Estimates from a network trained on simulations for known or invented materials:

We ran ML-DFT-r2SCAN on Ti5TaSn2 (I4/mmm) and found that its rms Fermi velocity is 2.74 ×10⁵ m/s.